Surrogate-model predictions

| Formula | Symmetry | Case | Theory | Remark | Result |
|---|---|---|---|---|---|
| cubic CeO2 | - | pair made of a gallium substitutional on cerium and a hafnium substitutional on cerium | ML-HSE06 | - | binding energy (positive if they attract) (Ga_Ce(-3) + Hf_Ce(0) → Ga_Ce–Hf_Ce(-3)) 0.26 eV |
| C | Fd-3m, No. 227 | pair made of a substitutional lithium dopant and a substitutional oxygen dopant | surrogate HSE06 | - | binding energy (positive if they attract) (between neutral defects) 6.07 eV |
| HfZrO4 | Pc | Al on Zr's site next to Si on O's site, an ordered alloy | ML-HSE06 | shallow levels aren't counted | transition level above valence band (+1/-1) 3.45 eV |
| m-ZrO2 | - | pair made of an aluminum substitutional on zirconium and an iodine substitutional on oxygen | ML-predicted HSE06 | shallow levels aren't counted | transition level above valence band (0/-2) 5 eV |